## amorphous Sn65Se15Ga12Zn8 oxide
ML-r2SCAN+rVV10 results
remark: a learned potential made the glass
Young modulus: 111 GPa

## amorphous 36.7La2O3–43.8MgO–19.5Nb2O5 (mol%)
ML-r2SCAN+rVV10 results
remark: a learned potential made the glass
Young modulus: 90 GPa

## amorphous 31.9In2O3–30.4HfO2–13Ga2O3–24.6SnO2 (mol%)
ML-r2SCAN+rVV10 results
remark: a learned potential made the glass
Young modulus: 120 GPa

## amorphous Ti55Al45 oxide
ML-r2SCAN+rVV10 results
remark: a learned potential made the glass
Young modulus: 142 GPa

## amorphous C66H34 (density 2.065 g/cm³)
ML-r2SCAN+rVV10 results
remark: a learned potential made the glass
Young modulus: 194 GPa

## amorphous Al44Te56
ML-r2SCAN+rVV10 results
remark: a learned potential made the glass
Young modulus: 33 GPa

## amorphous Ge12Te54Se34
ML-r2SCAN+rVV10 results
remark: a learned potential made the glass
Young modulus: 17 GPa

## Zr27Si30Ti29Al14 glass
ML-DFT-r2SCAN results
remark: a learned potential made the glass; the modulus is about 15% above a fully relaxed glass's
Young modulus: 141 GPa

## amorphous Ge31Bi58Se11
ML-r2SCAN+rVV10 results
remark: a learned potential made the glass
Young modulus: 33 GPa

## amorphous Ni60Au31N9
ML-DFT-r2SCAN results
remark: a learned potential made the glass; the modulus is about 15% above a fully relaxed glass's
Young modulus: 83 GPa

## amorphous Ta0.54Al0.46O1.484N0.371
ML-r2SCAN+rVV10 results
remark: a learned potential made the glass
Young modulus: 134 GPa

## Pb70Y30 glass
ML-DFT-r2SCAN results
remark: a learned potential made the glass; the modulus is about 15% above a fully relaxed glass's
Young modulus: 39 GPa

## amorphous Nb45Sn13S42
ML-r2SCAN+rVV10 results
remark: a learned potential made the glass
Young modulus: 83 GPa

## amorphous Ge31As20Sb9Te40
ML-r2SCAN+rVV10 results
remark: a learned potential made the glass
Young modulus: 27 GPa

## amorphous 25.8La2O3–30.2HfO2–23.9TiO2–20.1ZrO2 (mol%)
ML-r2SCAN+rVV10 results
remark: a learned potential made the glass
Young modulus: 106 GPa

## amorphous 63.9TiO2–21.1Al2O3–15La2O3 (mol%)
ML-r2SCAN+rVV10 results
remark: a learned potential made the glass
Young modulus: 114 GPa

## amorphous In54Ga33Sn13 oxide
ML-r2SCAN+rVV10 results
remark: a learned potential made the glass
Young modulus: 114 GPa

## In18Si13Ta69 glass
ML-r2SCAN+rVV10 results
remark: a learned potential made the glass
Young modulus: 142 GPa

## amorphous Zn83Si9In8 oxide
ML-r2SCAN+rVV10 results
remark: a learned potential made the glass
Young modulus: 90 GPa

## amorphous Zr61Ge19Si14La6 oxynitride with 38% N
ML-r2SCAN+rVV10 results
remark: a learned potential made the glass
Young modulus: 129 GPa

## Mo43Y39Zr10P8 glass
ML-DFT-r2SCAN results
remark: a learned potential made the glass; the modulus is about 15% above a fully relaxed glass's
Young modulus: 72 GPa

## amorphous As89Ge11 oxide
ML-r2SCAN+rVV10 results
remark: a learned potential made the glass
Young modulus: 44 GPa

## amorphous C61Si39 (density 2.315 g/cm³)
ML-r2SCAN+rVV10 results
remark: a learned potential made the glass
Young modulus: 191 GPa

## amorphous Si0.68B0.25Zr0.07O0.594N0.854
ML-r2SCAN+rVV10 results
remark: a learned potential made the glass
Young modulus: 151 GPa